Machine-learning estimates for materials that may not exist (not simulated directly)

Compound  Theory  Remark  Unrelaxed W_sep [J m⁻²]
crystalline TiC on amorphous SiO2  ML-r²SCAN  a learned potential made the glass  0.8